Surrogate-model predictions

## Co2AlSi2(0001) on LaNbO4(110)
ML-predicted r²SCAN+rVV10 results
remark: this method failed a lab check: work of separation
W_sep: 0.93 J m-2

## Au(111) on MnIr(110)
ML-predicted r²SCAN+rVV10 results
W_sep: 3.29 J m-2

## MoP2(111) on Y3Ge4(001)
ML-predicted r²SCAN+rVV10 results
W_sep: 2.13 J m-2

## YGa2(11-20) on CaAgAs(10-10)
ML-predicted r²SCAN+rVV10 results
remark: this method failed a lab check: work of separation
W_sep: 2.31 J m-2

## PdCoO2(01-15) on Ca4P2O(001)
ML-predicted r²SCAN+rVV10 results
remark: this method failed a lab check: work of separation
W_sep: 2.25 J m-2

## Na(110) on Si2N2O(110)
ML-predicted r²SCAN+rVV10 results
remark: this method failed a lab check: work of separation
W_sep: 1.52 J m-2

## Fm-3m Co2MnSi(110) on Fd-3m LaRh2(100)
ML-predicted r²SCAN+rVV10 results
W_sep: 3.31 J m-2

## Pm-3m TmIn3(110) on P-31m BaSb2O6(10-11)
ML-predicted r²SCAN+rVV10 results
remark: this method failed a lab check: work of separation
W_sep: 2.16 J m-2

## I4/mcm Mo5Si3(110) on P4/mmm FePd(001)
ML-predicted r²SCAN+rVV10 results
W_sep: 5.09 J m-2

## Si3Ge(110) [diamond structure (100)] on Bi2Al4O9(001)
ML-predicted r²SCAN+rVV10 results
W_sep: 1.98 J m-2

## P63mc Ru7B3(0001) on I41/a SrMoO4(001)
ML-predicted r²SCAN+rVV10 results
remark: this method failed a lab check: work of separation
W_sep: 1.41 J m-2

## CoPt(100) on Ga2AsP(112) [zincblende (110)]
ML-predicted r²SCAN+rVV10 results
remark: this method failed a lab check: work of separation
W_sep: 2.44 J m-2

## TiAl3(001) on BaSnO3(100)
ML-predicted r²SCAN+rVV10 results
remark: this method failed a lab check: work of separation
W_sep: 2.52 J m-2

## rhombohedral Ga2O3(0001) on CaCO3(0001)
ML-predicted r²SCAN+rVV10 results
W_sep: 1.29 J m-2

## Tl(0001) deposited on B-terminated MgB2(10−14) (aluminium diboride type)
ML-predicted r²SCAN+rVV10 results
remark: this method has passed no lab check, and failed one on pairs that react
W_sep: 1.13 J m-2

## SrHg(100) on Nb3Sn(100)
ML-predicted r²SCAN+rVV10 results
W_sep: 2.14 J m-2